{"compound": "Ba2SnThO6", "space_group": "Fm-3m, cubic", "method": "ML-DFT (r2SCAN)", "mh* [m_e]": 1.7}
{"compound": "amorphous C61Al39 oxide", "method": "ML-r2SCAN+rVV10", "remark": "a learned potential made the glass", "formation energy per atom [eV/atom]": -2.6}